1. BaCuSF (space group P4/nmm, no. 129), missing sulfur atom (VS): ML-HSE06 (remark: further charges may be stable) transition level above valence band (0/-1) 2.5 eV
2. Sc-Ru-Sn compound Sc2RuSn (space group F-43m, no. 216), missing scandium atom (VSc): ML-HSE06 (remark: further charges may be stable) transition level above valence band (0/-1) 0.1 eV